Estimates, from a fitted model

Inset: ZnB4H4N6; ML-estimated refractive index = 1.8.
Inset: MgTe0.98Se0.02; ML-estimated refractive index = 2.3.